Sr7ZrGa6N12 [C2/m] | ML-r2SCAN meta-GGA | m* (hole polaron) 2.4 mₑ